Neural-network predictions for known or invented materials (not calculations):

- PdTe(10-10)/CuAl(001), fit 4: ML-r2SCAN+rVV10 (remark: this method failed a lab check) ideal work of separation 1.90 J m⁻²
- RbErO2(10-14)/MnF2(100): ML-r2SCAN+rVV10 (remark: this method failed a lab check) ideal work of separation 0.80 J m⁻²
- Sr4As2O(001)/Nd2O2Se(0001), fit 2: ML-r2SCAN+rVV10 (remark: this method failed a lab check) ideal work of separation 0.69 J m⁻²
- Cmcm InPO4(010) on Fm-3m CaTe(100): ML-r2SCAN+rVV10 (remark: this method failed a lab check) ideal work of separation 0.84 J m⁻²
- LaTe(100)/Ta2O5(100): ML-r2SCAN+rVV10 (remark: this method failed a lab check) ideal work of separation 1.06 J m⁻²
- Na2S(111)/CuBr(100): ML-r2SCAN+rVV10 (remark: this method failed a lab check) ideal work of separation 0.62 J m⁻²
- CdSnAs2(110)/Si2N2O(100): ML-r2SCAN+rVV10 (remark: this method failed a lab check) ideal work of separation 1.96 J m⁻²
- Ni3P(110)/PtS(100): ML-r2SCAN+rVV10 (remark: this method failed a lab check) ideal work of separation 2.03 J m⁻²
- NbFeSb(100)/Ta2B(101), fit 4: ML-r2SCAN+rVV10 (remark: this method failed a lab check) ideal work of separation 4.34 J m⁻²
- CoS2(100)/BaAg5(11-21): ML-r2SCAN+rVV10 (remark: this method failed a lab check) ideal work of separation 1.22 J m⁻²
- I41/a CaZnF4(112) on Pnma GeS(100): ML-r2SCAN+rVV10 (remark: this method failed a lab check) ideal work of separation 0.34 J m⁻²
- Bi2Sn2O7(110)/AlSb(110): ML-r2SCAN+rVV10 (remark: this method failed a lab check) ideal work of separation 1.01 J m⁻²
- HfS2(0001)/CaSnF6(01-12): ML-r2SCAN+rVV10 (remark: this method failed a lab check) ideal work of separation 0.21 J m⁻²
- ZnWO4(010)/Cs2SnCl6(100), fit 2: ML-r2SCAN+rVV10 (remark: this method failed a lab check) ideal work of separation 0.26 J m⁻²
- P42/mnm CoGa3(001) on Fd-3m Co3O4(100): ML-r2SCAN+rVV10 (remark: this method failed a lab check) ideal work of separation 3.09 J m⁻²
- TiGe2(111)/ZrAl3(001): ML-r2SCAN+rVV10 (remark: this method failed a lab check) ideal work of separation 2.45 J m⁻²
- Zn2PN3(100)/InPO4(011): ML-r2SCAN+rVV10 (remark: this method failed a lab check) ideal work of separation 1.07 J m⁻²
- Mo2B(101)/rhombohedral Al2O3(0001): ML-r2SCAN+rVV10 (remark: this method failed a lab check) ideal work of separation 1.96 J m⁻²
- Ti3AlN(100)/hexagonal MoTe2(0001), fit 2: ML-r2SCAN+rVV10 (remark: this method failed a lab check) ideal work of separation 1.04 J m⁻²
- Rh(110)/In2Ge2O7(010): ML-r2SCAN+rVV10 (remark: this method failed a lab check) ideal work of separation 2.00 J m⁻²
- PbTi3O7(100)/Sb2S3(100): ML-r2SCAN+rVV10 (remark: this method failed a lab check) ideal work of separation 0.39 J m⁻²
- Pnma Ca3AsN(110) on I4/m Ba2CaWO6(101): ML-r2SCAN+rVV10 (remark: this method failed a lab check) ideal work of separation 1.70 J m⁻²
- Pm-3m TbMg(110) on Fm-3m TaN(100): ML-r2SCAN+rVV10 (remark: this method failed a lab check) ideal work of separation 2.53 J m⁻²
- Pm-3m LuPd(100) on Pna21 BiInO3(100): ML-r2SCAN+rVV10 (remark: this method failed a lab check) ideal work of separation 3.91 J m⁻²